PbRb3Br6 (R-3, #148) / ML-r²SCAN+rVV10 shifted to the HSE06 gap / double refraction at long wavelengths: 0.061
WSc6O12 (R-3, #148) / ML-r²SCAN shifted to the HSE06 gap / double refraction at long wavelengths: 0.042
CsPuS2O8 (P-1, #2) / ML-r²SCAN shifted to the HSE06 gap / double refraction at long wavelengths: 0.0224
Pt2BeSiS4 (Cc) / ML-r²SCAN shifted to the HSE06 gap / double refraction at long wavelengths: 0.40
CsYP2S6 (P-1) / ML-r²SCAN shifted to the HSE06 gap / double refraction at long wavelengths: 0.142
Ba3Li2PuN6 (C2/m) / ML-r²SCAN shifted to the HSE06 gap / double refraction at long wavelengths: 0.34
Au2SrO4 (Pbcm, #57) / ML-r²SCAN shifted to the HSE06 gap / double refraction at long wavelengths: 0.35
YSbSe3 (R3m, #160) / ML-r²SCAN shifted to the HSE06 gap with spin–orbit coupling / double refraction at long wavelengths: 0.246
Ga2Tl2BeGe2O11 (P2_1/c, #14) / ML-r²SCAN shifted to the HSE06 gap / double refraction at long wavelengths: 0.058
PaLa2Na2S6 (C2/m, #12) / ML-r²SCAN shifted to the HSE06 gap / double refraction at long wavelengths: 0.204
Al3MgSiN5 (P2_1, #4) / ML-r²SCAN+rVV10 shifted to the HSE06 gap / double refraction at long wavelengths: 0.0162
Rb9ThU3Bi9S27 (P21/c) / ML-r²SCAN+rVV10 shifted to the HSE06 gap / double refraction at long wavelengths: 0.137